# Estimates from a network trained on simulations (not first-principles results)

formula; theory; remark; formation energy [eV/atom]
amorphous Al0.39Si0.36Y0.25O1.53N0.1; ML-r2SCAN meta-GGA; a learned potential made the glass; -3.10